Surrogate-model predictions

Calculations on Ti on Hf's site next to interstitial Co in monoclinic HfO2 (P21/c) with estimated HSE06 (remark: shallow levels aren't counted) yield a (+/0) charge transition level above the VBM of 3.42 eV.